{"formula": "1L-MoTe2 contacted by CuZn (110)", "xc": "ML-r2SCAN+rVV10", "work per unit area to rigidly separate the interface [J/m2]": 0.70}
{"formula": "Pb2(CO3)I2", "sg": "P4/mbm", "xc": "ML-HSE06", "ε_inf": 5.07}
{"formula": "Sr2GdWO6", "sg": "C2/m", "xc": "ML-r2SCAN+U", "hole effective mass [mₑ]": 5.3}
{"formula": "Fe9Sn4Bi8B3", "sg": "Cmm2", "xc": "ML-r²SCAN", "shear modulus G [GPa]": 28.2}